# Learned estimates of DFT results for known or invented materials (not simulated directly)

With ML-DFT-r2SCAN, we obtain for Y2TaRh3 (space group P4/mmm) an ε″ (interband, 0.75 eV) of 45.9.
Calculations on Ti$_3$CdO (space group I4/mcm, No. 140) with ML-DFT-r2SCAN yield an ε″ (interband, 0.75 eV) of 40.7.
Calculations on MnBe$_{22}$ (space group Fd$\bar{3}$m, No. 227) with ML-DFT-r2SCAN yield an ε″ (interband, 0.75 eV) of 38.0.
With ML-DFT-r2SCAN, we obtain for BaGa$_3$NiPt (space group P2$_1$/m, No. 11) an ε″ (interband, 0.75 eV) of 47.7.
With ML-DFT-r2SCAN, we obtain for TaVCr$_{14}$ (space group Cmmm, No. 65) an ε″ (interband, 0.75 eV) of 14.1.
Calculations on Lu$_8$TiGa$_2$Ni$_3$Ru$_2$ (space group C2/m, No. 12) with ML-DFT-r2SCAN yield an ε″ (interband, 0.75 eV) of 50.5.
With ML-DFT-r2SCAN, we obtain for Al7Co5Tc4Ge6Os (space group Imm2) an ε″ (interband, 0.75 eV) of 22.3.
Calculations on Zn$_2$Ga$_4$Fe$_3$ (space group P3m1, No. 156) with ML-DFT-r2SCAN yield an ε″ (interband, 0.75 eV) of 43.6.
With ML-DFT-r2SCAN, we obtain for Al$_3$CuNi$_3$Au$_3$ (space group Imm2, No. 44) an ε″ (interband, 0.75 eV) of 37.3.
Calculations on MnCo$_7$Al$_6$ (space group R$\bar{3}$, No. 148) with ML-DFT-r2SCAN yield an ε″ (interband, 0.75 eV) of 31.9.
With ML-DFT-r2SCAN, we obtain for La$_3$Rh$_4$ (space group Immm, No. 71) an ε″ (interband, 0.75 eV) of 34.2.
With ML-DFT-r2SCAN, we obtain for ordered Ca$_{1.5}$Ba$_{1.5}$Pt$_2$ (space group Amm2, No. 38) an ε″ (interband, 0.75 eV) of 31.7.